Surrogate-model predictions for possibly hypothetical materials (not simulated directly)

With ML-r²SCAN+rVV10, we obtain for the Co (101̄0)/monolayer PtTe₂ contact a work of adhesion W_adh for rigid separation of 1.63 J/m2.
With ML-r²SCAN+rVV10, we obtain for the Bi (0001)/monolayer ZrSe₂ contact a work of adhesion W_adh for rigid separation of 0.33 J/m2.
With ML-r²SCAN+rVV10, we obtain for the NiSi₂ (111)/monolayer PtSe₂ contact a work of adhesion W_adh for rigid separation of 0.72 J/m2.
Calculations on the 1T-TaS₂/monolayer α-In₂Se₃ (tetrahedral In down) contact with ML-r²SCAN+rVV10 yield a work of adhesion W_adh for rigid separation of 0.25 J/m2.
Calculations on the Y (0001)/monolayer WSSe (S side down) contact with ML-r²SCAN+rVV10 yield a work of adhesion W_adh for rigid separation of 2.24 J/m2.
Calculations on the Ni (111)/monolayer GaTe contact with ML-r²SCAN+rVV10 yield a work of adhesion W_adh for rigid separation of 1.14 J/m2.
Calculations on the Pd (111)/monolayer SnO contact with ML-r²SCAN+rVV10 yield a work of adhesion W_adh for rigid separation of 2.35 J/m2.
Calculations on the Ti₂CCl₂/monolayer PtS₂ contact with ML-r²SCAN+rVV10 yield a work of adhesion W_adh for rigid separation of 0.24 J/m2.
With ML-r²SCAN+rVV10, we obtain for the Ti₂CCl₂/monolayer InSe contact a work of adhesion W_adh for rigid separation of 0.22 J/m2.
Calculations on the ZrSiS/monolayer α-In₂Se₃ (octahedral In down) contact with ML-r²SCAN+rVV10 yield a work of adhesion W_adh for rigid separation of 0.33 J/m2.
With ML-r²SCAN+rVV10, we obtain for the TiC (100)/monolayer MoSi₂N₄ contact a work of adhesion W_adh for rigid separation of 0.39 J/m2.
Calculations on the AuAl₂ (111)/monolayer PtSe₂ contact with ML-r²SCAN+rVV10 yield a work of adhesion W_adh for rigid separation of 0.91 J/m2.
Calculations on the PtTe₂/monolayer HfS₂ contact with ML-r²SCAN+rVV10 yield a work of adhesion W_adh for rigid separation of 0.27 J/m2.
Calculations on the Cd (0001)/monolayer PbI₂ contact with ML-r²SCAN+rVV10 yield a work of adhesion W_adh for rigid separation of 0.26 J/m2.
With ML-r²SCAN+rVV10, we obtain for monolayer SnO on Zr(0001) a work of adhesion W_adh for rigid separation of 1.55 J/m2.
Calculations on the TiC (100)/monolayer antimonene contact with ML-r²SCAN+rVV10 yield a work of adhesion W_adh for rigid separation of 0.60 J/m2.
With ML-r²SCAN+rVV10, we obtain for the Co (0001)/monolayer PbI₂ contact a work of adhesion W_adh for rigid separation of 0.59 J/m2.
Calculations on the Bi (011̄2)/monolayer WS₂ contact with ML-r²SCAN+rVV10 yield a work of adhesion W_adh for rigid separation of 0.34 J/m2.
With ML-r²SCAN+rVV10, we obtain for the Ru (0001)/monolayer h-BN contact a work of adhesion W_adh for rigid separation of 0.46 J/m2.
With ML-r²SCAN+rVV10, we obtain for the In (101)/monolayer Bi₂Te₃ contact a work of adhesion W_adh for rigid separation of 0.46 J/m2.
Calculations on the Al (110)/monolayer BiOBr contact with ML-r²SCAN+rVV10 yield a work of adhesion W_adh for rigid separation of 0.31 J/m2.
With ML-r²SCAN+rVV10, we obtain for the Sb (0001)/monolayer SnO contact a work of adhesion W_adh for rigid separation of 0.24 J/m2.
With ML-r²SCAN+rVV10, we obtain for the Ru (112̄0)/monolayer BiOCl contact a work of adhesion W_adh for rigid separation of 0.87 J/m2.
Calculations on the Au (111)/monolayer MoSSe (Se side down) contact with ML-r²SCAN+rVV10 yield a work of adhesion W_adh for rigid separation of 0.63 J/m2.